amorphous SiO₂/HfO₂ gate stack with 50% Al–50% Ho oxide dipole layer by ML-r²SCAN (remark: a learned potential made the glass; this method failed a lab check; the HfO2 is largely crystalline) => threshold-voltage change (ΔVTH) -0.152 V